{"formula": "a-(Hf0.71Si0.16Ti0.13)O2", "xc": "ML-r²SCAN", "remark": "a learned potential made the glass", "static relative permittivity ε_r": 16}
{"formula": "amorphous Zr70Lu20Si10 oxide", "xc": "ML-r²SCAN", "remark": "a learned potential made the glass", "static relative permittivity ε_r": 20}